Crystal  Functional  Electron Schottky barrier [eV]
Ir (001) deposited on scheelite-type LiYF4 (101)  ML-r2SCAN+rVV10 with HSE06 band edges  4.91
In (101) deposited on spinel-type MgAl2O4 (001)  ML-r2SCAN+rVV10 with HSE06 band edges  2.96
NiAl (110) deposited on A-type sesquioxide-type La2O3 (0001)  ML-r2SCAN+rVV10 with HSE06 band edges  1.98
Ru (0001) deposited on rock salt-type BaO (110)  ML-r2SCAN+rVV10 with HSE06 band edges  0.76
V (110) deposited on litharge-type PbO (001)  ML-r2SCAN+rVV10 with HSE06 band edges  0.49
Au (111) deposited on monazite-type LaPO4 (001)  ML-r2SCAN+rVV10 with HSE06 band edges  4.02
Ag (001) deposited on β-YF3-type YF3 (001)  ML-r2SCAN+rVV10 with HSE06 band edges  4.27
Ir (111) deposited on Ti-terminated orthorhombic perovskite-type CaTiO3 (010)  ML-r2SCAN+rVV10 with HSE06 band edges  0.86
Cu3Au (111) deposited on paratellurite-type TeO2 (101)  ML-r2SCAN+rVV10 with HSE06 band edges  1.55
Ir (111) deposited on zircon-type YPO4 (100)  ML-r2SCAN+rVV10 with HSE06 band edges  4.24
CoAl (110) deposited on ZrO2 (210) (polar orthorhombic hafnia type)  ML-r2SCAN+rVV10 with HSE06 band edges  1.86
Cu (111) deposited on ZrO2 (110) (polar orthorhombic hafnia type)  ML-r2SCAN+rVV10 with HSE06 band edges  2.25
Ti(0001) on TiO2(101) (rutile structure)  ML-r2SCAN+rVV10 with HSE06 band edges  0.38
Sn (100) deposited on rhombohedral oxyfluoride-type YOF (0001)  ML-r2SCAN+rVV10 with HSE06 band edges  3.10
CuZn(110) on BeAl2O4(101) (olivine structure)  ML-r2SCAN+rVV10 with HSE06 band edges  4.48
Ba(110) on YF3(010) (β-YF3 structure)  ML-r2SCAN+rVV10 with HSE06 band edges  1.95